Estimated by a model fitted to DFT

Within surrogate r²SCAN+rVV10, Be(0001)/S-ended 211 MAX-structured Ti₂SC(0001) (remark: this method has passed no lab check, and failed one on pairs that react) is found to have an ideal work of separation (W_sep) of 1.5 J/m^2.